# Approximate values from a learned model for materials that may not exist

ML-r2SCAN+rVV10 predicts that La6Mn3Ge3Bi2S4 (Pnma) has a predicted band gap with spin-orbit coupling of 0.00 eV.